Estimated by a model fitted to DFT

| Crystal | Case | Theory | Remark | Result |
|---|---|---|---|---|
| 4H-SiC | Al at a C site paired with Ca substituting for C | ML-estimated HSE06 | shallow levels aren't counted | distance of the +3/+2 level below the conduction band 2.66 eV |
| wurtzite AlN | Sc_Al substitutional defect immediately neighbouring the Si_N substitutional defect | ML-HSE06 | shallow levels aren't counted | 0/-1 thermodynamic level below the CBM 2.86 eV |
| polar orthorhombic HfO2 | complex of substitutional Si on the Hf sublattice and W replacing a Hf atom | ML-estimated HSE06 | shallow levels aren't counted | depth of the +1/0 level below the CBM 2.34 eV |
| rhombohedral perovskite LaAlO3 | B on La's site next to N on O's site | ML-HSE06 | shallow levels aren't counted | charge transition level (+3/0) below the conduction band minimum 3.52 eV |
| 2H-WSe2 | Ag_W-Cl_Se complex | surrogate HSE06 | shallow levels aren't counted | charge transition level (+1/0) below the conduction band minimum 1.41 eV |
| β-Ga2O3 | sulfur on the oxygen site paired with an oxygen atom at an interstitial site | ML-predicted HSE06 | shallow levels aren't counted | distance of the +2/0 level below the conduction band 1.84 eV |